Approximate values from a learned model for materials that may not exist.

Calculations on La2Ca3Ni2 (C2/m) with ML-DFT (r2SCAN) yield an imaginary part of the interband dielectric function at 1.5 eV of 20.8.

Calculations on ScFe4As2 (R-3m) with ML-DFT (r2SCAN) yield an imaginary part of the interband dielectric function at 1.5 eV of 23.1.

Calculations on YRuAl5 (P4/mmm) with ML-DFT (r2SCAN) yield an imaginary part of the interband dielectric function at 1.5 eV of 20.5.

With ML-DFT (r2SCAN), we obtain for Hf2Sc2MnAl6Cu (C2/m) an imaginary part of the interband dielectric function at 1.5 eV of 27.0.